Machine-learning estimates, not calculations

Co2MnAl (100) on top of HfSi (110) / surrogate r2SCAN+rVV10 / work of separation 3.6 J/m²
Nb3Te (110) on top of LaSeF (0001) / surrogate r2SCAN+rVV10 (remark: this method failed a lab check: work of separation) / work of separation 1.3 J/m²
TaP (103) on top of cubic GeTe (111) / surrogate r2SCAN+rVV10 (remark: this method failed a lab check: work of separation) / work of separation 1 J/m²
TaSi2 (10-10) on top of Pr2O2S (01-11) / surrogate r2SCAN+rVV10 (remark: this method failed a lab check: work of separation) / work of separation 1.5 J/m²
YbHg (110) on top of Pd7Se4 (010) / surrogate r2SCAN+rVV10 / work of separation 2.9 J/m²
perovskite CaSnO3 (100) on top of LaScO3 (100) / surrogate r2SCAN+rVV10 / work of separation 3.1 J/m²
NdCd (100) on top of GaSb (100) / surrogate r2SCAN+rVV10 (remark: this method failed a lab check: work of separation) / work of separation 2.6 J/m²
Nb (110) on top of Bi2Ru2O7 (111) / surrogate r2SCAN+rVV10 / work of separation 4.8 J/m²
V (100) on top of Nb3B4 (001) / surrogate r2SCAN+rVV10 / work of separation 4.5 J/m²
ZrTe (10-10) on top of CdP2 (110) / surrogate r2SCAN+rVV10 (remark: this method failed a lab check: work of separation) / work of separation 0.4 J/m²
Ba2NF (10-14) on top of MgS (100) / surrogate r2SCAN+rVV10 / work of separation 0.7 J/m²
P-3m1 NiTe2(0001) on Pm-3m LaPd3(111) / surrogate r2SCAN+rVV10 / work of separation 1.6 J/m²
Sn(100) on Zr-ended CaZrO3(010) (orthorhombic perovskite structure) / surrogate r2SCAN+rVV10 (remark: this method failed a lab check: a work of adhesion's change between two substrates) / work of separation 0.7 J/m²
TiSi2 (021) [Cmcm] on top of Ti5Si3 (10-10) / surrogate r2SCAN+rVV10 / work of separation 3.7 J/m²
AlF3 (01-12) on top of LiZnN (110) / surrogate r2SCAN+rVV10 / work of separation 0.9 J/m²
PtTe2 (0001) on top of LuN (100) / surrogate r2SCAN+rVV10 (remark: this method failed a lab check: work of separation) / work of separation 0.8 J/m²
YCu5 (10-10) on top of Na2O (111) / surrogate r2SCAN+rVV10 (remark: this method failed a lab check: work of separation) / work of separation 1 J/m²
FeNi3 (111) on top of Nb (110) / surrogate r2SCAN+rVV10 / work of separation 4.7 J/m²
Nb2AlC (0001) on top of YbHg (100) / surrogate r2SCAN+rVV10 / work of separation 3.1 J/m²
Ag (001)/Nb2O5 (100) / surrogate r2SCAN+rVV10 (remark: this method failed a lab check: a work of adhesion's change between two substrates) / work of separation 0.9 J/m²
Pnma ZrPtGe(100) on Pnma PdGe(101) / surrogate r2SCAN+rVV10 / work of separation 3.4 J/m²
Al (111) on top of InVO4 (010) / surrogate r2SCAN+rVV10 (remark: this method failed a lab check: work of separation) / work of separation 1.5 J/m²
Pmmn Cu3Al(001) on Pnma Li3PO4(110) / surrogate r2SCAN+rVV10 (remark: this method failed a lab check: work of separation) / work of separation 0.7 J/m²
BaAl2O4 (0001) on top of Ca2AsI (0001) / surrogate r2SCAN+rVV10 / work of separation 0.2 J/m²